# Properties predicted by machine learning for real and hypothetical materials (not calculations)

When La4GaTe3 (Cmmm) is calculated with ML-r²SCAN, the plasma frequency is 2.74 eV.
We ran ML-r2SCAN+rVV10, from the Fermi surface on HoSi2Ge2 (I4/mmm) and found that its mean plasma frequency is 5.79 eV.
We ran ML-r2SCAN+rVV10, from the Fermi surface on La6SbAs3S2 (C2/m) and found that its mean plasma frequency is 3.49 eV.
We ran ML-r2SCAN+rVV10 on AgTeO4 (Cmmm) and found that its plasma frequency is 1.62 eV.
We ran ML-r²SCAN on Ti25Se16 (C2/m) and found that its plasma frequency is 1.32 eV.
We ran ML-r²SCAN on RhCu5 (Cmmm) and found that its plasma frequency is 5.23 eV.
When Sc3Mg4Al (Im-3m) is calculated with ML-r²SCAN, the plasma frequency is 3.32 eV.
We ran ML-r²SCAN on RuSn2 (I4/mcm) and found that its plasma frequency is 5.28 eV.